Machine-learning estimates, not calculations

We ran ML-predicted HSE06 on substitutional Nb on the Ca site and Na occupying one Ca site side by side in α-CaF2 and found that its binding energy for Na_Ca(-1) + Nb_Ca(0) → Na_Ca–Nb_Ca(-1) is 0.09 eV.
When the Sr_Sc-N_i complex in bixbyite Sc2O3 is calculated with estimated HSE06 (remark: shallow levels aren't counted), the energy of the -1/-2 transition above the valence band top is 2.98 eV.
When Ta occupying one C site immediately neighbouring one As atom in place of a host Si atom in 4H-SiC (space group P63mc) is calculated with estimated HSE06, the neutral-state association energy is 1.53 eV.
When a single Li interstitial paired with an interstitial H atom at nearest-neighbour distance in hexagonal La2O3 (space group P-3m1) is calculated with estimated HSE06 (remark: shallow levels aren't counted), the +2/0 level relative to the VBM is 3.21 eV.
When a complex of molybdenum in place of one aluminum atom and substitutional selenium on the oxygen sublattice in corundum (Al2O3) is calculated with estimated HSE06 (remark: shallow levels aren't counted), the location of ε(+2/+1) above the valence band edge is 2.73 eV.
We ran ML-HSE06 on copper on the silicon site paired with oxygen in place of one silicon atom in diamond cubic Si (space group Fd-3m) and found that its neutral binding energy is 2.55 eV.
We ran ML-predicted HSE06 on C on Hf's site next to Y on Hf's site in zircon-type HfSiO4 (remark: shallow levels aren't counted) and found that its ε(0/-1) − E_V is 1.14 eV.
We ran ML-HSE06 on a complex of B in place of one In atom and Zn on the In site in zinc-blende InP and found that its binding energy (positive if they attract) (between neutral defects) is -0.05 eV.
We ran ML-HSE06 on the Sr_Sn-H_i pair in α-SnO (space group P4/nmm) and found that its binding energy (positive if they attract) (Sr_Sn(0) + H_i(+1) → Sr_Sn–H_i(+1)) is 0.21 eV.
When Al on Ce's site next to interstitial Ni in fluorite CeO2 is calculated with ML-HSE06, the binding energy of the pair in charge state 0 is 1.31 eV.
When rhenium replacing a silicon atom beside substitutional gallium on the silicon sublattice in low quartz (SiO2) is calculated with ML-estimated HSE06 (remark: shallow levels aren't counted), the thermodynamic charge transition level (+1/0) from the valence band is 2.62 eV.
We ran estimated HSE06 on chlorine on the oxygen site next to a Fe_i interstitial in rock-salt MgO (remark: shallow levels aren't counted) and found that its energy of the +2/+1 transition above the valence band top is 4.22 eV.
When a vacant N site next to a N vacancy in wurtzite AlN (space group P63mc) is calculated with ML-estimated HSE06 (remark: shallow levels aren't counted), the transition level above valence band (+3/+2) is 0.57 eV.
When W in interstitial configuration, q = +3 in orthorhombic YF3 is calculated with estimated HSE06, the diffusion barrier is 2.22 eV.
When Ni_int in charge state +1 in GaP (zinc-blende) is calculated with surrogate r2SCAN, the activation energy for migration is 0.4 eV.
We ran ML-HSE06 on substitutional Be on the Ga site next to W at a site normally held by In in crystalline InGaZnO4, with Ga and Zn ordered in rows and found that its binding energy of the neutral pair is 2.54 eV.
When the Lu-on-Hf substitution as a nearest neighbour of W at a site normally held by Hf in HfZrO4 (space group Pc) (an ordered alloy) is calculated with ML-HSE06, the complex binding energy, Lu_Hf(-1) + W_Hf(-3) → Lu_Hf–W_Hf(-4) is -0.29 eV.
We ran estimated r2SCAN on interstitial molybdenum diffusion in ZnSe (space group F-43m) (zinc-blende, charge 0) and found that its migration barrier is 0.88 eV.
When P_i in charge state +3 in zinc-blende CdTe is calculated with surrogate r2SCAN, the rate-limiting migration barrier is 0.98 eV.
When interstitial P diffusion in BeO (space group P63mc) (wurtzite, charge +3) is calculated with ML-predicted HSE06, the kinetic barrier to long-range diffusion is 2 eV.
When a complex of interstitial O and a single Fe interstitial at nearest-neighbour separation in monoclinic ZrO2 is calculated with ML-predicted HSE06, the binding energy (positive if they attract) (Fe_i(+2) + O_i(-2) → Fe_i–O_i(0)) is 1.44 eV.
We ran surrogate HSE06 on the nearest-neighbour pair of a vacancy on the Hf sublattice and Y on the Hf sublattice in monoclinic HfO2 and found that its binding energy when E_F lies at the host's own trapped hole's level is 0.16 eV.
When the nearest-neighbour configuration of an interstitial Cl atom and the Mn-on-Ga substitution in hexagonal GaN is calculated with ML-predicted HSE06 (remark: shallow levels aren't counted), the 0/-1 level, VBM-referenced is 2.7 eV.
When the Be_Ge-W_Ge pair in quartz-type GeO2 is calculated with surrogate HSE06, the binding energy (Fermi level at mid-gap) is 3.47 eV.